Neural-network predictions for real and hypothetical materials.

ZrTiO4 [P2/c], interstitial H, in the growth that favours it most by ML-r2SCAN with HSE06 band edges (remark: further charges may be stable) => formation energy at the VBM for charge state -1 6.07 eV
Ga$_2$Cu$_2$OS$_3$ [No. 5], aluminum on the copper site, growth conditions giving the lowest defect formation energy by ML-r2SCAN with HSE06 band edges (remark: further charges may be stable) => formation energy at the VBM for charge state -1 5.69 eV
Zn$_3$CdSe$_4$ [No. 31], dysprosium on the zinc site, growth conditions giving the lowest defect formation energy by ML-r2SCAN+rVV10 with HSE06 band edges (remark: further charges may be stable) => formation energy at the VBM for charge state -1 4.70 eV
Zn$_3$Se$_2$S [No. 9], antimony on the selenium site, growth conditions giving the lowest defect formation energy by ML-r2SCAN with HSE06 band edges (remark: further charges may be stable) => formation energy at the VBM for charge state -1 2.45 eV
BaSO4 [Pnma], N on O's site, in the growth that favours it most by ML-r2SCAN with HSE06 band edges (remark: further charges may be stable) => formation energy at the VBM for charge state -1 6.40 eV
Cd4TeSe3 [R3m], Rh on Cd's site, in the growth that favours it most by ML-r2SCAN+rVV10 with HSE06 band edges (remark: further charges may be stable) => formation energy at the VBM for charge state -1 2.44 eV
RaCu$_2$SiSSe$_3$ [No. 8], sulfur-site vacancy, growth conditions giving the lowest defect formation energy by ML-r2SCAN with HSE06 band edges (remark: further charges may be stable) => formation energy at the VBM for charge state -1 3.44 eV
FePS [No. 14], bromine on the sulfur site, growth conditions giving the lowest defect formation energy by ML-r2SCAN with HSE06 band edges (remark: further charges may be stable) => formation energy at the VBM for charge state -1 4.14 eV
Ba$_2$OIF [No. 67], oxygen antisite on the fluorine site, growth conditions giving the lowest defect formation energy by ML-r2SCAN with HSE06 band edges (remark: further charges may be stable) => formation energy at the VBM for charge state -1 2.07 eV
SrSc$_2$Se$_4$O$_{12}$ [No. 2], tin on the oxygen site, growth conditions giving the lowest defect formation energy by ML-r2SCAN with HSE06 band edges (remark: further charges may be stable) => formation energy at the VBM for charge state -1 8.48 eV
PdYSb [No. 216], germanium on the antimony site, growth conditions giving the lowest defect formation energy by ML-r2SCAN with HSE06 band edges (remark: further charges may be stable) => formation energy at the VBM for charge state -1 0.44 eV
InSiSe [No. 166], arsenic on the selenium site, growth conditions giving the lowest defect formation energy by ML-r2SCAN+rVV10 with HSE06 band edges (remark: further charges may be stable) => formation energy at the VBM for charge state -1 1.29 eV
Li3SbO4 [I-43m], N on O's site, in the growth that favours it most by ML-r2SCAN with HSE06 band edges (remark: further charges may be stable) => formation energy at the VBM for charge state -1 5.68 eV
strontium pyrovanadate (Sr$_2$V$_2$O$_7$) [No. 12], hydrogen in an interstitial position, growth conditions giving the lowest defect formation energy by ML-r2SCAN with HSE06 band edges (remark: further charges may be stable) => formation energy at the VBM for charge state -1 6.04 eV
ZnCu$_2$SiTe$_4$ [No. 121], ruthenium on the zinc site, growth conditions giving the lowest defect formation energy by ML-r2SCAN+rVV10 with HSE06 band edges (remark: further charges may be stable) => formation energy at the VBM for charge state -1 2.69 eV
InAgGeTe$_4$ [No. 82], tellurium-site vacancy, growth conditions giving the lowest defect formation energy by ML-r2SCAN+rVV10 with HSE06 band edges (remark: further charges may be stable) => formation energy at the VBM for charge state -1 2.40 eV
grossite (CA2), chlorine on the oxygen site, growth conditions giving the lowest defect formation energy by ML-r2SCAN with HSE06 band edges (remark: further charges may be stable) => formation energy at the VBM for charge state -1 8.27 eV
NbNaO$_2$ [No. 194], sodium antisite on the oxygen site, growth conditions giving the lowest defect formation energy by ML-r2SCAN with HSE06 band edges (remark: further charges may be stable) => formation energy at the VBM for charge state -1 5.21 eV
Ca$_2$SeS [No. 160], nitrogen on the sulfur site, growth conditions giving the lowest defect formation energy by ML-r2SCAN+rVV10 with HSE06 band edges (remark: further charges may be stable) => formation energy at the VBM for charge state -1 3.34 eV
Ru4SeS7 [R-3], S on Se's site, in the growth that favours it most by ML-r2SCAN with HSE06 band edges (remark: further charges may be stable) => formation energy at the VBM for charge state -1 1.95 eV
Mo$_3$FeBaO$_8$ [No. 4], hydrogen in an interstitial position, growth conditions giving the lowest defect formation energy by ML-r2SCAN with HSE06 band edges (remark: further charges may be stable) => formation energy at the VBM for charge state -1 3.05 eV
yttrium pyrosilicate (Y$_2$Si$_2$O$_7$) [No. 12], magnesium on the yttrium site, growth conditions giving the lowest defect formation energy by ML-r2SCAN with HSE06 band edges (remark: further charges may be stable) => formation energy at the VBM for charge state -1 3.50 eV
CaGaO$_4$B [No. 37], hydrogen in an interstitial position, growth conditions giving the lowest defect formation energy by ML-r2SCAN with HSE06 band edges (remark: further charges may be stable) => formation energy at the VBM for charge state -1 6.42 eV
yttrium metaborate (YB$_3$O$_6$) [No. 72], fluorine on the oxygen site, growth conditions giving the lowest defect formation energy by ML-r2SCAN with HSE06 band edges (remark: further charges may be stable) => formation energy at the VBM for charge state -1 6.85 eV